Estimates for ideal, clean interfaces

crystal  theory  remark  result
LiTl (100)/Sc2C (0001)  ML-predicted r²SCAN+rVV10  -  work of interfacial separation 2.08 J/m^2
TiAl (101)/MgF2 (100)  ML-predicted r²SCAN+rVV10  this method failed a lab check: work of separation  work of interfacial separation 0.5 J/m^2
Ba2BiSbO6 (01-12)/PbSe (100)  ML-predicted r²SCAN+rVV10  -  work of interfacial separation 0.63 J/m^2
Ta2Si (101)/WC (10-10)  ML-predicted r²SCAN+rVV10  -  work of interfacial separation 4.57 J/m^2
Pa-3 PdAs2(110) on Pnma SrHfO3(001)  ML-predicted r²SCAN+rVV10  this method failed a lab check: work of separation  work of interfacial separation 1.16 J/m^2
TaB (111)/Pd4S (110)  ML-predicted r²SCAN+rVV10  -  work of interfacial separation 4.67 J/m^2
TaN (10-10) [P-62m]/Sr3BiN (110)  ML-predicted r²SCAN+rVV10  this method failed a lab check: work of separation  work of interfacial separation 1.96 J/m^2
monoclinic Ga2O3 (100)/FeSe2 (010)  ML-predicted r²SCAN+rVV10  -  work of interfacial separation 0.35 J/m^2
Co (0001) on top of AlN (11−20)  ML-predicted r²SCAN+rVV10  this method failed its lab check  work of separation (WoS) 2.25 J/m^2
R3m NiS(02-21) on Pnma GeSe(100)  ML-predicted r²SCAN+rVV10  this method failed a lab check: work of separation  work of interfacial separation 0.54 J/m^2
P63/mmc Re(0001) on Pbca HfO2(001)  ML-predicted r²SCAN+rVV10  this method failed a lab check: work of separation  work of interfacial separation 1.84 J/m^2
HfRu (110)/ZnF2 (110)  ML-predicted r²SCAN+rVV10  this method failed a lab check: work of separation  work of interfacial separation 1.61 J/m^2